Surrogate-model predictions for known or invented materials (not first-principles results).

When the (101) surface of CaBi2F12 in P-1 is calculated with ML-r2SCAN+rVV10, the estimated surface band gap is 3.20 eV.
We ran ML-r2SCAN meta-GGA on the (110) surface of Ag2SbAlS4 in Pmn21 and found that its estimated surface band gap is 1.60 eV.
We ran ML-r2SCAN+rVV10 on the (01-4) surface plane of VSbF10 in P-1 and found that its estimated surface band gap is 3.02 eV.
We ran ML-r2SCAN meta-GGA on the (001) surface plane of C54 RuAl2 and found that its estimated surface band gap is 0.00 eV.